These calculated values have been blurred a little, so none is exact

approximate r2SCAN predicts that Sb(i) [+5] in Y3Al5O12 (garnet) (remark: In r2SCAN a form with the displaced host atom further from the guest, or the host further rearranged, lies up to 0.6 eV below the lowest compact form) has a migration enthalpy (in all three dimensions) of 2.08 eV.

approximate r2SCAN predicts that interstitially diffusing Br with charge +1 in In2O3 (bixbyite) has a migration enthalpy (in all three dimensions) of 1.36 eV.

approximate r2SCAN predicts that vacancy-mediated Ge diffusion in Al (Fm-3m) (fcc, on Al's site, paired with a vacancy of Al) has an activation energy for migration (in all three dimensions) of 0.65 eV.

approximate r2SCAN predicts that interstitial Cl atoms in charge state +1 in quartz-type GeO2 has a long-range migration barrier (along [0 0 1]) of 1.13 eV.

approximate r2SCAN predicts that interstitial Au diffusion in AlAs (F-43m) (zinc-blende, charge -1) has a migration barrier (in all three dimensions) of 0.73 eV.

approximate r2SCAN predicts that Pd atom at an interstitial site carrying total charge 0 in SiC (P63mc) (4H) has a rate-limiting migration barrier (within the (0 0 1) plane) of 0.78 eV.

approximate r2SCAN predicts that Au(i) with charge +1 in GaP (F-43m) (zinc-blende) has a migration barrier (in all three dimensions) of 0.94 eV.

approximate HSE06 predicts that Br_int in charge state +1 in BN (F-43m) (zinc-blende) has a migration barrier (in all three dimensions) of 6.03 eV.

approximate r2SCAN predicts that K_i^+1 in SnO2 (P42/mnm) (rutile) has a migration barrier (along [0 0 1]) of 0.34 eV.

approximate r2SCAN gives diffusing Au interstitials in the +3 charge state in ZrO2 (P21/c) (monoclinic) a migration barrier (within the (1 0 0) plane) of 3.36 eV.

approximate HSE06 gives Si migration by the interstitial mechanism in TiO2 (I41/amd) (anatase, charge +4) a hopping barrier for long-range diffusion (in all three dimensions) of 1.71 eV.

approximate r2SCAN predicts that Cu-site Re with an adjacent Cu vacancy in fcc Cu (remark: The lowest form has the vacancy as far from the guest as the definition allows, so they may repel, and be kept together only by the definition) has a kinetic barrier to long-range diffusion (in all three dimensions) of 1.79 eV.